Q: What does ML-r2SCAN+rVV10 with HSE06 band edges give for Mo2GaC(0001)/Li2S(111) (remark: this method failed a lab check)?
A: The φBn is 0.76 eV.

Task: estimate the ML-RPBE result for the (210) face of monoclinic Ni4PLa (P2_1/m, no. 11).
Answer: E_ads(H) from RPBE -0.66 eV

Task: estimate the ML-r2SCAN+rVV10 result for Ca2SnO4(010) on top of YGa2(0001), fit 4 (remark: this method failed a lab check).
Answer: work of separation 3.60 J/m²

Task: estimate the ML-r2SCAN with HSE06 band edges result for the hydrogen interstitial (H_i) in rhombohedral TlPF6 (R-3, no. 148) (in the growth that favours it most) (remark: further charges may be stable).
Answer: defect formation energy with EF halfway between the VBM and CBM 1.57 eV